These calculated values have been blurred a little, so none is exact

[approximate HSE06] 4H-SiC, complex of an aluminum atom occupying a silicon lattice site and a germanium atom occupying a silicon lattice site (Al_Si–Ge_Si): binding energy of the complex for Al_Si× + Ge_Si× → (Al_Si–Ge_Si)× (positive = bound) = 0.25 eV